README: all listed values are machine-learned estimates of what the stated method would give and should not be cited as calculations or measurements. Some random noise has been added.

Evaluating the interface segregation energy (lowest-energy interface site minus semiconductor bulk site) for the Ta interstitial at the boundary between Si(001) and a film of Ca (remark: an idealized interface) with estimated r2SCAN gives about -1.56 eV.
[estimated r2SCAN] The interface segregation energy (referenced to the dopant inside the semiconductor, negative if the best interface site attracts it) for an interface between La and Si(110) containing an interstitial Zn atom (remark: an idealized interface) is about -1.8 eV.
The estimated r2SCAN result for the interface segregation energy (lowest-energy interface site minus semiconductor bulk site) of a single Mg atom replacing Ge in the interfacial region of V/Ge(001) (remark: an idealized interface) is -2.1 eV.
For Mg on the Si sublattice placed at the Ti3Sb (relaxed from COD 1531827)-on-Si(001) interface (remark: an idealized interface), the interfacial segregation energy expected from estimated r2SCAN is -2.7 eV.
Estimated r2SCAN | an extra Cr atom between lattice sites in the interfacial region of Er5Si3 (Mn5Si3 type)/Si(001) (remark: an idealized interface) | energy of segregation (dopant at the optimal interface site minus dopant in the semiconductor) | -2.06 eV
The estimated r2SCAN number for the segregation energy (energy change on moving the dopant from inside the semiconductor to its most stable interface site) of the Sb_Si substitutional defect where Ca (fcc) meets Si(111) (remark: an idealized interface) is -1.0 eV.
For the minimum segregation energy (interface minus semiconductor interior, at the most favourable site) for an interstitial Co atom at the interface of Si(110) with an overlayer of LaIr2 (remark: an idealized interface), the estimated r2SCAN value is -2.4 eV.
Turning to the Pt interstitial at the RhSi/Si(110) interface (remark: an idealized interface), the estimated r2SCAN segregation energy (best interface site versus semiconductor bulk, negative values favour pile-up) amounts to about -1.5 eV.
Based on estimated r2SCAN, the bulk-to-interface transfer energy (dopant energy at the best interface site minus that in the semiconductor) for the amorphous La0.6Al0.4O1.5/Ge(001) heterointerface hosting a single O interstitial (remark: an idealized interface; a learned potential made the glass) is estimated at -0.5 eV.
Within the estimated r2SCAN approximation, the segregation energy (minimum dopant energy over interface sites minus its energy within the semiconductor) for a substitutional Te atom where amorphous Tm0.9Zn0.1O1.45 meets Ge(001) (remark: an idealized interface; a learned potential made the glass) takes the value -1.9 eV.
Within estimated r2SCAN, the segregation energy (minimum dopant energy over interface sites minus its energy within the semiconductor) for the P_Si substitutional defect at an interface site in the RuZn3 (relaxed from COD 7007706)/Si(001) stack (remark: an idealized interface) comes to -0.6 eV.
Here the best-site segregation energy for an interstitial Ta atom at the Ca/Si(111) interface (remark: an idealized interface) is given by estimated r2SCAN as about -1.4 eV.
For the bulk-to-interface segregation energy for a substitutional Se atom at the interface of Si(001) with an overlayer of amorphous Sc0.6La0.4O1.5 (remark: an idealized interface; a learned potential made the glass), the estimated r2SCAN value is -1.2 eV.
In this work, the minimum segregation energy (interface minus semiconductor interior, at the most favourable site) for the Cr_i defect in the interfacial region of Ti3Ga (relaxed from COD 1523233)/Si(111) (remark: an idealized interface) at the estimated r2SCAN level is about -2.0 eV.
For Te at a site normally held by Si at the plane of contact between Hf3Ge2 and Si(001) (remark: an idealized interface), the segregation energy (energy change on moving the dopant from inside the semiconductor to its most stable interface site) at the estimated r2SCAN level of theory is about -2.02 eV.
